| crystal | symmetry | case | functional | remark | result |
|---|---|---|---|---|---|
| TaAl4Fe2O5 | P3, no. 143 | - | ML-r²SCAN | - | incompressibility 159 GPa |
| amorphous Si26.3Mg15.5O38.4N19.8 | - | - | ML-r²SCAN | a learned potential made the glass | formation energy E_f -2.2 eV atom⁻¹ |
| Ta3Mo3C | P4/nmm, no. 129 | (112) facet | ML-r²SCAN | - | surface energy per unit area 3.2 J/m2 |
| Zr dissolved in Co at 550 K | - | - | ML-r²SCAN | - | Gibbs energy of GB segregation -1.0 eV |
| Sr2GdNbO6 | I4/m, no. 87 | at 300 K | ML-r²SCAN | - | isotope-pure lattice thermal conductivity (LTC) 2.0 W m-1 K-1 |
| PtBi2 contact on AlGaN2(10-10) | - | - | ML-r²SCAN | - | interface energy per unit area 2.1 J/m2 |
| orthorhombic SrH2(100)/tetragonal Ba2CaWO6(110) heterojunction | - | - | ML-r2SCAN+rVV10 with HSE06 band edges | - | valence band discontinuity ΔE_v (positive if higher in SrH2) 1.6 eV |
| C2H3CuN3O4Re | P-1, no. 2 | - | ML-r2SCAN+rVV10 | - | m_h 12 m_0 |
| V11Si8 | Pnma | - | ML-r2SCAN, quasi-harmonic to first order | - | r2SCAN-calculated average linear thermal expansivity at room temperature 8 10⁻⁶/K |
| Nb2CuAgC2O10 | Pca21 | - | ML-r2SCAN+rVV10 | - | estimated energy gap 1.0 eV |
| C13H8FNO4 | Cc, no. 9 | - | ML-HSE06 | - | estimated energy gap 3.2 eV |
| Rh2Sn contact on 4H-SiC(000-1) | - | - | ML-r2SCAN with HSE06 band edges | this method failed a lab check | Schottky barrier height for electrons 1.1 eV |
| amorphous Hf23.6Si9.4Ge1.7O57.5N7.8 | - | - | ML-r2SCAN+rVV10 | a learned potential made the glass | ΔE_f -3.1 eV atom⁻¹ |
| PIr7Se8BrCl7 | R3m, no. 160 | - | ML-r2SCAN+rVV10 | - | m_h 3.0 m_0 |
| Mg2Fe3Al | P63/mmc, no. 194 | (10-11) facet | ML-r²SCAN | - | work function 3.6 eV |
| VTe5 | P-3m1, no. 164 | (0001) facet | ML-r²SCAN | - | hydrogen adsorption energy calculated with the r²SCAN functional 0.6 eV |
| CsInAsH | P63mc, no. 186 | - | ML-r²SCAN | - | conduction-band effective mass 0.13 m_0 |
| amorphous Hf19.2Al9.8Si4.5Ti1.4O65 | - | - | ML-r²SCAN | a learned potential made the glass | ε_s 14 |
| cubic KCl(100) on top of cubic ZrRu(110) | - | - | ML-r2SCAN+rVV10 | this method failed a lab check | W_sep 0.7 J/m2 |
| Sc2SiO | R-3m | neutral O vacancy, O-rich | ML-r²SCAN | - | E_f 6.3 eV |
| 1T-PtTe2(0001) on top of hexagonal TaSi2(10-10) | - | - | ML-r2SCAN+rVV10 | this method failed a lab check | W_sep 1.5 J/m2 |
| RbYMgCl6 | P312, no. 149 | - | ML-r2SCAN+rVV10 | - | conduction-band effective mass 4 m_0 |
| MgTiO3 | Pm-3m, no. 221 | (100) facet | ML-r²SCAN | - | VBM depth below vacuum 6.3 eV |
| Na7HfSiSb7O25 | P2/c | at 300 K | ML-r²SCAN | - | isotope-pure lattice thermal conductivity (LTC) 2.4 W m-1 K-1 |
| TlSi | Immm | - | ML-r²SCAN | - | modulus of elasticity in shear 13 GPa |
| GeO(SeO4) | C2/c | - | ML-r²SCAN | - | incompressibility 84 GPa |
| Ti3V7GaTcW3 | P-4m2, no. 115 | (001) facet | ML-BEEF-vdW, on RPBE's structures | - | S adsorption energy (BEEF-vdW) -3.5 eV |
| orthorhombic Cu3Sn(100)/InSe(0001) (P63/mmc) contact | - | - | ML-r2SCAN+rVV10 with HSE06 band edges | this method failed a lab check | Schottky barrier height for electrons -0.1 eV |
| K2MgSnS4 | F-43m | neutral Sn vacancy, Sn-rich | ML-r2SCAN+rVV10 | - | E_f 4.2 eV |
| amorphous HfO2/Rh3Ir interface | - | - | ML-r²SCAN | a learned potential made the glass | rigid work of separation 1.7 J/m2 |
| La2Ni3 | Cmcm | (010) surface | ML-r²SCAN | - | work function 2.4 eV |
| MgIn3As2P2S3 | P-1, no. 2 | - | ML-r2SCAN+rVV10 | - | m_h 0.7 m_0 |